a film of Ir (001) on MgTiO3 (10−14) was studied in ML-r²SCAN+rVV10 with HSE06 band edges, where its n-SBH equals 1.66 eV. a NiSi2 (110) contact to 1L PtTe2 was studied in ML-r²SCAN+rVV10, where its energy per unit area to separate the interface into unrelaxed slabs equals 0.65 J/m². Within ML-r²SCAN, triclinic Al20Si2Sn3O40 (P-1) is found to have a CBM effective mass of 0.49 m0. Interstitial O in Ga3O3(PO4) (R3m) was studied in ML-r²SCAN with HSE06 band edges (remark: further charges may be stable), where its acceptor ionization energy (0/-) equals 3.07 eV. Within ML-r²SCAN, InGe3N5 (P-3) is found to have an electronic contribution to the dielectric constant of 5.31. orthorhombic Mg15MnAlZnCr (Pmmm) was studied in ML-r²SCAN, where its estimated Eg equals 0.00 eV. triclinic Sn2GeOsS4 (P1) was studied in ML-r²SCAN, where its estimated Eg equals 1.26 eV. Within ML-r²SCAN, hexagonal ZrAlGa (P-62m) is found to have an incompressibility of 117 GPa. Within ML-r²SCAN, the (100) surface of Si4RhIr (I422) is found to have a WF of 4.75 eV. amorphous Co–Te (83 at.% Co and 17 at.% Te) was studied in ML-r²SCAN (remark: a learned potential made the glass), where its formation energy E_f equals 0.14 eV atom⁻¹. Within ML-r²SCAN, tetragonal CePt2Ga2 (I4/mmm) is found to have an electrical resistivity at 300 K of 42.3 uOhm cm. N on Se's site in Rb4Th2(P2Se6)3 (P-1) (in the growth that favours it most) was studied in ML-r²SCAN+rVV10 with HSE06 band edges (remark: further charges may be stable), where its defect formation energy E^f for a mid-gap Fermi level equals 1.36 eV. Within ML-r²SCAN with HSE06 band edges, Zr2Pd on H-terminated diamond(111) (remark: this method failed a lab check) is found to have an n-SBH of 4.34 eV. Within ML-r²SCAN+rVV10, quasi-harmonic to first order, TmHfC8 (Cm) is found to have an average linear CTE at room temperature (r2SCAN) of 6.1 ppm/K. Within ML-r²SCAN, the (100) surface of AuRhSnS3 (Cmcm) is found to have a WF of 5.23 eV. A native nitrogen interstitial in monoclinic Ca3GaN3 (P2_1/c) was studied in ML-r²SCAN with HSE06 band edges (remark: further charges may be stable), where its acceptor ionization energy (0/-) equals 1.77 eV. Sc0.9Y0.1O1.5/Ge was studied in ML-r²SCAN with hybrid band edges (remark: a learned potential made the glass; this method failed a lab check), where its ΔEc (Sc0.9Y0.1O1.5 relative to Ge) equals 2.64 eV. Within ML-r²SCAN+rVV10, a film of Sb (0001) on PbO (001) (remark: this method failed a lab check) is found to have a work of separation of 0.27 J/m². tetragonal Fr3SrSn2Sb3 (P-4) was studied in ML-r²SCAN+rVV10, where its hole mass equals 1.53 m0. a Sc3Fe/ZrO2 gate stack, interfacial oxygen 4.5 nm⁻² was studied in ML-r²SCAN (remark: a learned potential made the glass; this method failed a lab check), where its Φm,eff equals 3.50 eV. orthorhombic Y7Ni2Te2 (051) (Imm2) was studied in ML-RPBE, where its energy of oxygen adsorption with the revised Perdew–Burke–Ernzerhof (RPBE) functional equals -3.37 eV. Within ML-r²SCAN, hexagonal HfPH (10-10) (P-6m2) is found to have a valence band maximum below the vacuum level of 4.97 eV. Within ML-r²SCAN, orthorhombic ScHf4N6 (130) (Cmcm) is found to have a r²SCAN adsorption energy of H of -0.48 eV. The (100) surface of Sm2Zr2O7 (Fd-3m) was studied in an ML model of the study of adsorption in HSE06 (starting from r²SCAN's structures), where its DFT-HSE06 adsorption energy of atomic hydrogen equals -0.77 eV. monoclinic K2PrAsS4 (100) (P2/c) was studied in ML-r²SCAN+rVV10, where its surface energy γ equals 0.32 J/m². monoclinic Ge2SeTe3 (Cm) was studied in ML-r²SCAN+rVV10, where its estimated Eg equals 0.00 eV. orthorhombic CuZnO2 (Pmma) was studied in ML-r²SCAN+U, where its E_f equals -1.17 eV atom⁻¹. Fluorine in an interstitial position in monoclinic BaBi2B4O10 (P2_1/c) (defect formation energy minimized over growth conditions) was studied in ML-r²SCAN with HSE06 band edges (remark: further charges may be stable), where its defect formation energy E^f for a mid-gap Fermi level equals 1.14 eV. orthorhombic Pd5Au (Pmmn) was studied in ML-r²SCAN, where its E_f equals -0.03 eV atom⁻¹. rhombohedral K4CaI6 (R-3c) was studied in ML-r²SCAN+rVV10, where its CBM effective mass equals 0.47 m0. Within ML-r²SCAN, a neutral Lu vacancy in Lu2IrB2 (P4/mbm) (Lu-rich) is found to have an energy of formation of 3.90 eV. Within ML-r²SCAN+rVV10, Fd-3m LaPt2(100) on P63/mmc BN(0001) (remark: this method failed a lab check) is found to have a work of separation of 0.51 J/m².